formula & method & remark & energy of formation (E_form) [eV atom⁻¹] \\
\hline
amorphous Si51Ti49 oxide & ML-r²SCAN & a learned potential made the glass & -2.94 \\